Rough figures, taken from calculations and perturbed at random

| Compound | Space group | Case | Theory | Charge transition level (-2/-4) below the conduction band minimum [eV] |
|---|---|---|---|---|
| monoclinic HfO2 | P21/c | single Sn atom replacing Hf as a nearest neighbour of Mg at a site normally held by Hf | approximate HSE06 | 0.92 |